Surrogate-model predictions

[surrogate HSE06 hybrid DFT] monoclinic ZrO2 [P21/c], Hf on Zr's site next to interstitial vanadium (V, which isn't a vacancy): binding energy of the complex for (Hf_{Zr}-vanadium_{i})^{2+} formed from Hf_{Zr}^{0} + vanadium_{i}^{2+} (positive means attraction) = 0.02 eV
[ML-predicted HSE06 hybrid DFT] SiC [P63mc], Lu migration by the vacancy mechanism, 4H, on Si's site, paired with a vacancy of Si, charge +1: migration barrier = 6.25 eV
[surrogate HSE06 hybrid DFT] Si, interstitial Ni complexed with a substitutional Pd atom: binding energy of the complex for (Pd_{Si}-Ni_{i})^{-} formed from Pd_{Si}^{-} + Ni_{i}^{0} (positive means attraction) = 0.53 eV
[ML-HSE06 hybrid DFT] HfO2 [Pca21], interstitial F next to interstitial H (remark: shallow levels aren't counted): donor level (0/+) above Ev = 0.91 eV
[ML-predicted HSE06 hybrid DFT] AlN, As on the N site complexed with As on the N site (remark: shallow levels aren't counted): triple donor level (2+/3+) above Ev = 0.29 eV
[ML-estimated HSE06 hybrid DFT] alpha-Al2O3 [R-3c], C on the O site complexed with As on the Al site: binding energy of the complex for (As_{Al}-C_{O})^{2+} formed from As_{Al}^{2+} + C_{O}^{0} (positive means attraction) = 1.77 eV